Surrogate-model predictions

Q: What does surrogate r2SCAN+rVV10 give for C2/m CoGe(110) on R3m Sb2TeSe2(0001) (remark: this method failed a lab check: work of separation)?
A: The work of separation W_sep is 1.1 J m⁻².